Machine-learning estimates, not calculations

compound & functional & remark & result \\
\hline
C15 ZrW$_{2}$(100) with a hexagonal WC(10$\bar{1}$1) overlayer & surrogate r2SCAN+rVV10 & - & interface separation energy 4.98 J/m^2 \\
tetragonal CdSnAs$_{2}$(110) with a CsCl-type LiTl(100) overlayer & surrogate r2SCAN+rVV10 & this method failed a lab check: work of separation & interface separation energy 1.24 J/m^2 \\
rhombohedral LiPb(01$\bar{1}$2) with a CrB-type NiB(010) overlayer & surrogate r2SCAN+rVV10 & - & interface separation energy 1.77 J/m^2 \\
cubic MgPd(110) with a cubic TiRu(100) overlayer & surrogate r2SCAN+rVV10 & - & interface separation energy 3.13 J/m^2 \\
Pnma SrNbO3(010) on Pm-3m NbIr3(100) & surrogate r2SCAN+rVV10 & - & interface separation energy 4.14 J/m^2 \\
orthorhombic CaCl$_{2}$(010) with a cubic PdCu$_{3}$(110) overlayer & surrogate r2SCAN+rVV10 & this method failed a lab check: work of separation & interface separation energy 0.67 J/m^2 \\
P-6m2 NbN(10-10) on P63/mmc YCuO2(11-22) & surrogate r2SCAN+rVV10 & this method failed a lab check: work of separation & interface separation energy 1.36 J/m^2 \\
tetragonal ZnGa$_{2}$Se$_{4}$(100) with a cubic CsPbCl$_{3}$(100) overlayer & surrogate r2SCAN+rVV10 & - & interface separation energy 0.42 J/m^2 \\
R-3m AgInO2(01-12) on Pm-3m RbCaF3(100) & surrogate r2SCAN+rVV10 & - & interface separation energy 0.94 J/m^2 \\
Cmcm ZrSi2(021) on Im-3m W(110) & surrogate r2SCAN+rVV10 & - & interface separation energy 4.05 J/m^2 \\
delafossite-type PtCoO$_{2}$(01$\bar{1}$2)/Sn(100) interface & surrogate r2SCAN+rVV10 & this method has passed no lab check, and failed one on pairs that react & work of interfacial separation per unit area 1.49 J/m^2 \\
tetragonal Ni$_{3}$P(100) with a bcc Cr(100) overlayer & surrogate r2SCAN+rVV10 & - & interface separation energy 3.86 J/m^2 \\